formula; space group; theory; result
Lu4As3Se; Cmmm; ML-DFT (r2SCAN); plasma frequency 4.13 eV
Zr2AlGa3Pt6; P2, no. 3; ML-DFT (r2SCAN); plasma frequency 2.91 eV
Ta6Ru5Zn; I41/a, no. 88; ML-DFT (r2SCAN); plasma frequency 2.69 eV
Hf3Sc2Ag; P4/mmm, no. 123; ML-DFT (r2SCAN); plasma frequency 3.03 eV
NiAgRu4Pt; I-4; ML-DFT (r2SCAN); plasma frequency 4.03 eV
Ca3Pt2Ge9; Immm, no. 71; ML-DFT (r2SCAN); plasma frequency 3.59 eV
ScCo2C; P6222, no. 180; ML-DFT (r2SCAN); plasma frequency 1.65 eV
Pt2RhTe6; C2/m, no. 12; ML-r2SCAN+rVV10, from the Fermi surface; mean plasma energy ħω_p 3.08 eV
Ba2Mn4AlSi4; P-1; ML-DFT (r2SCAN); plasma frequency 1.21 eV
Hf3Sc3SnAs3P2; P4mm, no. 99; ML-DFT (r2SCAN); plasma frequency 3.64 eV
Y3Ti3In2SiPd6; I-4m2; ML-DFT (r2SCAN); plasma frequency 2.05 eV
LaZrZn2Ni6Pt4; Amm2, no. 38; ML-DFT (r2SCAN); plasma frequency 3.07 eV
Sc4TaIr5; P4/mmm, no. 123; ML-DFT (r2SCAN); plasma frequency 4.44 eV
Hf8Sc3Ni2Sb4; Pmm2; ML-DFT (r2SCAN); plasma frequency 2.61 eV
Mg2AuPt2; C2/m, no. 12; ML-DFT (r2SCAN); plasma frequency 5.67 eV
V2Fe3Co; R-3m, no. 166; ML-DFT (r2SCAN); plasma frequency 3.36 eV